Properties predicted by machine learning (not first-principles results).

Formula & Functional & Remark & Work of separation [J/m²] \\
\hline
Ag3Sn(001) on top of WC(11-20) & ML-r2SCAN+rVV10 & this method failed a lab check & 2.44 \\
SnS2(0001) on top of NdTe(100) & ML-r2SCAN+rVV10 & this method failed a lab check & 1.46 \\